# Values estimated by a neural network for known or invented materials (not calculations)

formula  symmetry  theory  remark  result
monoclinic Ta2Mo3B4 (001) surface  P2_1/c, No. 14  an ML model of the study of adsorption in HSE06 (starting from r2SCAN's structures)  -  E_ads(O) from HSE06 -1.72 eV
SrP(10-10)/hafnium silicate (110) interface  -  ML-r2SCAN+rVV10  this method failed a lab check  work of interfacial separation 1.14 J m⁻²